Estimated by a model fitted to DFT

{"compound": "I4/mmm HfH2(112) on P3121 IrGe4(10-11)", "method": "ML-r²SCAN+rVV10", "work of separation (WoS) [J/m^2]": 2.35}
{"compound": "Hf (10-10)/TaSe3 (10-1) junction", "method": "ML-r²SCAN+rVV10", "work of separation (WoS) [J/m^2]": 2.3}
{"compound": "Y5Ge3 (0001)/Os (0001) junction", "method": "ML-r²SCAN+rVV10", "work of separation (WoS) [J/m^2]": 3.32}
{"compound": "Pm-3m TbHg(100) on P-3m1 Er2O2Se(01-11)", "method": "ML-r²SCAN+rVV10", "remark": "this method failed a lab check: work of separation", "work of separation (WoS) [J/m^2]": 1.89}
{"compound": "hexagonal NbN (10-10)/InS (010) junction", "method": "ML-r²SCAN+rVV10", "remark": "this method failed a lab check: work of separation", "work of separation (WoS) [J/m^2]": 0.71}
{"compound": "tetragonal YSi2 (103)/LaSe (100) junction", "method": "ML-r²SCAN+rVV10", "work of separation (WoS) [J/m^2]": 1.15}
{"compound": "NbO (100)/Sr2Nb5O9 (001) junction", "method": "ML-r²SCAN+rVV10", "work of separation (WoS) [J/m^2]": 3.74}
{"compound": "NdZn (100)/TiGe2 (010) junction", "method": "ML-r²SCAN+rVV10", "work of separation (WoS) [J/m^2]": 2.56}
{"compound": "I41md NbAs(103) on I4/mmm Ba2ZrS4(110)", "method": "ML-r²SCAN+rVV10", "remark": "this method failed a lab check: work of separation", "work of separation (WoS) [J/m^2]": 0.79}
{"compound": "Hf (10-10)/Mg3Sb2 (01-11) junction", "method": "ML-r²SCAN+rVV10", "remark": "this method failed a lab check: work of separation", "work of separation (WoS) [J/m^2]": 1.88}
{"compound": "RuAl (110)/MnP-structured IrSi (011)", "method": "ML-r²SCAN+rVV10", "remark": "this method has passed no lab check, and failed one on pairs that react", "interfacial cleavage energy [J/m^2]": 4}
{"compound": "W5Si3 (101)/SrPd5 (11-21) junction", "method": "ML-r²SCAN+rVV10", "work of separation (WoS) [J/m^2]": 4.25}
{"compound": "Ta2N (0001)/Pt2Te3 (0001) junction", "method": "ML-r²SCAN+rVV10", "work of separation (WoS) [J/m^2]": 2.22}
{"compound": "Zr5Al3C (10-10)/LaCd (100) junction", "method": "ML-r²SCAN+rVV10", "work of separation (WoS) [J/m^2]": 2.34}
{"compound": "PtSn (10-10)/CuGaSe2 (101) junction", "method": "ML-r²SCAN+rVV10", "remark": "this method failed a lab check: work of separation", "work of separation (WoS) [J/m^2]": 0.87}
{"compound": "HfIr3 (111)/4H SiC (11-20) junction", "method": "ML-r²SCAN+rVV10", "remark": "this method failed a lab check: work of separation", "work of separation (WoS) [J/m^2]": 4.3}